* monoclinic (C3H5ON2)(NO3) (Cc): ML-r2SCAN mean linear thermal expansion at 300 K 20.8 ppm/K
* triclinic KSbH2I8 (P-1), missing I atom (V_I): ML-DD-RSH-CAM (remark: further charges may be stable) transition level above valence band (0/-1) 1.67 eV
* rhombohedral AgBiTe2 (R3m): ML-r2SCAN, quasi-harmonic to first order mean linear thermal expansion at 300 K by r2SCAN 15.2 10⁻⁶/K
* Mg2As2O7 (C2/m), S on O's site, in the growth that favours it most: ML-r2SCAN with HSE06 band edges (remark: further charges may be stable) formation energy with Fermi level in mid gap 2.43 eV
* rhombohedral Bi2GeS4 (R3m): ML-r2SCAN+rVV10 (remark: without LO-TO splitting) highest zone-center phonon 286 cm⁻¹
* La0.5Bi0.5Al0.75Sc0.25O3/BiAl0.5Y0.5O3 on PbTiO3(001): an ML model of a dielectric-dependent hybrid with spin–orbit coupling (remark: this method failed a lab check) hole barrier from the first layer into the second -0.39 eV
* a-Sr0.44Te0.56: ML-r2SCAN (remark: a learned potential made the glass) static dielectric constant 16.1
* monoclinic Y10Ti2Al7Cu12 (Cm): ML-r2SCAN formation energy -0.36 eV per atom
* hexagonal CaRh2Zn3 (P6/mmm): ML-r2SCAN plasma frequency 3.89 eV
* orthorhombic Rb2BeTe2 (Ibam): ML-r2SCAN+rVV10 bulk modulus 20.3 GPa
* Cs2NpF6 (P-3m1): ML-GW (G0W0@r2SCAN) estimated band gap 5.61 eV
* crystalline TaZr on amorphous Al2O3: ML-r2SCAN (remark: a learned potential made the glass) unrelaxed work of separation 3.73 J/m²